# Output of a DFT surrogate for possibly hypothetical materials

La2Mo4WO17 (P6_3/mmc, #194)
functional: ML-r²SCAN+U
static k value: 11.7

NiTi2O5 (Cmcm, #63)
functional: ML-r²SCAN+U and HSE06
static k value: 21.2

Sr11ZnV24O72 (Pm, #6)
functional: ML-r²SCAN and HSE06
static k value: 12.0

In2P3N7 (P-42_1m, #113)
functional: ML-HSE06 hybrid DFT
static k value: 20.9

Ag3NbTeS3 (Pm, #6)
functional: ML-r²SCAN and r²SCAN+rVV10
static k value: 6.6

Mn5VO8 (P-1, #2)
functional: ML-r²SCAN+U and HSE06
static k value: 15.1

CaZnGaSi5As2 (P-3m1, #164)
functional: ML-r2SCAN meta-GGA
static k value: 14.3

BaSr2Pa6S6O12 (C2/c, #15)
functional: ML-r²SCAN and r²SCAN+rVV10
static k value: 23.3

FrBiF6 (R-3, #148)
functional: ML-r2SCAN meta-GGA
static k value: 5.45

Cs2LiMnV3Ru2O15 (C2/c, #15)
functional: ML-r²SCAN+U and HSE06
static k value: 12.2

ordered Ga0.25Al0.75N (Cm, #8)
functional: ML-r2SCAN meta-GGA
static k value: 8.5

thallium(III) sulfide (P6_1, #169)
functional: ML-r²SCAN and r²SCAN+rVV10
static k value: 19.3